Within ML-r2SCAN+rVV10 with HSE06 band edges, the V_Zn defect in Se4SnTl2Zn in Pmn21, No. 31 (growth conditions giving the lowest defect formation energy) (remark: further charges may be stable) is found to have a defect formation energy at the valence band maximum (q = -1) of 1.0 eV.
Within ML-r2SCAN+rVV10 with HSE06 band edges, F on Se's site in HgCd2Te2Se in Cmc21 (in the growth that favours it most) (remark: further charges may be stable) is found to have a defect formation energy at the valence band maximum (q = -1) of 2.0 eV.
The Cl_O defect in AlGaO3 in C2/m, No. 12 (growth conditions giving the lowest defect formation energy) was studied in ML-r2SCAN with HSE06 band edges (remark: further charges may be stable), where its defect formation energy at the valence band maximum (q = -1) equals 8.4 eV.
Interstitial H in Mg2Zn2SiP16 in P21 (in the growth that favours it most) was studied in ML-r2SCAN with HSE06 band edges (remark: further charges may be stable), where its defect formation energy at the valence band maximum (q = -1) equals 2.8 eV.
Within ML-r2SCAN+rVV10 with HSE06 band edges, the N_S defect in Cu2MoS4 (copper(I) tetrathiomolybdate) in P-42m, No. 111 (growth conditions giving the lowest defect formation energy) (remark: further charges may be stable) is found to have a defect formation energy at the valence band maximum (q = -1) of 3.8 eV.
Within ML-r2SCAN with HSE06 band edges, the Pb_Bi defect in Bi2O9Si3 in P63/m, No. 176 (growth conditions giving the lowest defect formation energy) (remark: further charges may be stable) is found to have a defect formation energy at the valence band maximum (q = -1) of 2.7 eV.
Within ML-r2SCAN with HSE06 band edges, the Se_Sb defect in BiCu2SbSe4 in I-4, No. 82 (growth conditions giving the lowest defect formation energy) (remark: further charges may be stable) is found to have a defect formation energy at the valence band maximum (q = -1) of 1.3 eV.
Ir on Sb's site in Li4Ta3SbO12 in R3 (in the growth that favours it most) was studied in ML-r2SCAN with HSE06 band edges (remark: further charges may be stable), where its defect formation energy at the valence band maximum (q = -1) equals 4.1 eV.